Output of a DFT surrogate for possibly hypothetical materials.

NaCa2Cl5 in C2/c by ML-r2SCAN shifted to the HSE06 gap -> refractive index n (λ → ∞) 1.66